Provenance: each value below was estimated by a machine-learned model emulating the named method, and none was calculated or measured. Some random noise has been added.

At the ML-predicted r2SCAN level, the work of separation (relaxed separated slabs minus the joined interface, per unit area, with the impurity on its preferred side) for LiCl(110) (rock salt structure) covered first with 0.45 ML of F and then with Pt(111) (remark: not checked against measurements) is about 0.99 J/m2.
Within the ML-predicted r2SCAN approximation, the relaxed film-substrate work of separation for Ta(110) on MoSi2(001) (molybdenum disilicide structure) with 5.4 atoms/nm² of F between them (remark: not checked against measurements) takes the value 1.2 J/m2.
Result for the Li_Ge substitutional defect as a nearest neighbour of substitutional Ga on the Si site in SiGe, ordered as zinc blende (the real alloy is random) (remark: all defects neutral), ML-predicted HSE06 level, binding energy: 1.22 eV.
ML-predicted r2SCAN+rVV10 predicts the relaxed work of separation for the Ca(111)/ScB2(10-11) (aluminium diboride structure) junction incorporating Mg at an areal density of 7.2 nm^-2 (remark: this method has passed no lab check, and failed one on pairs that react) to be about 1.21 J/m².
Note on Ga occupying one Si site at the boundary between Si(110) and a film of Os (hcp) (remark: an idealized interface): best-site segregation energy with ML-predicted r2SCAN is -1.01 eV.
We consider a vacancy left by a missing S atom in the first coordination shell of Zr on the Mo sublattice in bulk 2H-MoS2, for which the ML-predicted HSE06 defect-pair binding energy (all species neutral, positive for attraction) is 1.3 eV.
